Estimated by a model fitted to DFT

Task: estimate the ML-estimated hybrid DFT (HSE06) result for the complex formed by Mo incorporated on the Hf sublattice and S incorporated on the O sublattice in baddeleyite-type hafnium oxide (remark: shallow levels aren't counted).
Answer: transition level ε(3−/4−) measured from the VBM 5.64 eV

Task: estimate the ML-hybrid DFT (HSE06) result for the complex formed by a vacant O site and a vacant Zr site in m-zirconia (remark: shallow levels aren't counted).
Answer: transition level ε(1+/0) measured from the VBM 1.59 eV

Task: estimate the surrogate hybrid DFT (HSE06) result for the complex formed by a vacant O site and a C interstitial in beta-gallium oxide (remark: shallow levels aren't counted).
Answer: transition level ε(1+/0) measured from the VBM 3.2 eV

Q: What does ML-predicted hybrid DFT (HSE06) give for the complex formed by N incorporated on the S sublattice and Y incorporated on the W sublattice in 2H-tungsten disulfide [P63/mmc, no. 194] (remark: shallow levels aren't counted)?
A: The transition level ε(1−/2−) measured from the VBM is 0.8 eV.

Q: What does surrogate hybrid DFT (HSE06) give for C on O's site next to Cu on Hf's site in HfZrO4 [Pc] (an ordered alloy) (remark: shallow levels aren't counted)?
A: The transition level ε(4+/3+) measured from the VBM is 1.81 eV.

Q: What does estimated hybrid DFT (HSE06) give for Ga on Ge's site next to interstitial Cu in rutile GeO2 [P42/mnm] (remark: shallow levels aren't counted)?
A: The transition level ε(2+/1+) measured from the VBM is 0.36 eV.

Task: estimate the surrogate hybrid DFT (HSE06) result for the complex formed by F incorporated on the O sublattice and Zn incorporated on the Si sublattice in sinoite (disilicon dinitride oxide) (remark: shallow levels aren't counted).
Answer: transition level ε(1−/3−) measured from the VBM 5.75 eV

Q: What does estimated hybrid DFT (HSE06) give for Si on Mo's site next to Ta on Mo's site in 2H-MoS2 [P63/mmc] (remark: shallow levels aren't counted)?
A: The transition level ε(1−/2−) measured from the VBM is 0.74 eV.

Q: What does estimated hybrid DFT (HSE06) give for the complex formed by Ag incorporated on the In sublattice and a vacant O site in bixbyite indium oxide (remark: shallow levels aren't counted)?
A: The transition level ε(2+/1+) measured from the VBM is 0.39 eV.

Q: What does ML-hybrid DFT (HSE06) give for F on N's site next to interstitial Be in wurtzite GaN [P63mc] (remark: shallow levels aren't counted)?
A: The transition level ε(4+/2+) measured from the VBM is 1.43 eV.

Task: estimate the estimated hybrid DFT (HSE06) result for Ta on Ti's site next to interstitial F in rutile TiO2 [P42/mnm] (remark: shallow levels aren't counted).
Answer: transition level ε(2+/1+) measured from the VBM 0.4 eV

Task: estimate the surrogate hybrid DFT (HSE06) result for Te on Ge's site next to interstitial Li in diamond-cubic Ge [Fd-3m] (remark: shallow levels aren't counted).
Answer: transition level ε(3+/1+) measured from the VBM 0.44 eV

Q: What does surrogate hybrid DFT (HSE06) give for the complex formed by La incorporated on the Al sublattice and a Li interstitial in alpha-alumina [R-3c, no. 167] (remark: shallow levels aren't counted)?
A: The transition level ε(1+/1−) measured from the VBM is 7.39 eV.

Q: What does ML-estimated hybrid DFT (HSE06) give for Al on Si's site next to interstitial Li in alpha-quartz SiO2 [P3221] (remark: shallow levels aren't counted)?
A: The transition level ε(0/2−) measured from the VBM is 7.54 eV.

Q: What does ML-predicted hybrid DFT (HSE06) give for the complex formed by Sn incorporated on the In sublattice and Ti incorporated on the In sublattice in indium phosphide (remark: shallow levels aren't counted)?
A: The transition level ε(2+/1+) measured from the VBM is 0.77 eV.

Q: What does ML-predicted hybrid DFT (HSE06) give for Ag on Si's site next to Pd on Si's site in diamond cubic Si [Fd-3m] (remark: shallow levels aren't counted)?
A: The transition level ε(1+/0) measured from the VBM is 0.32 eV.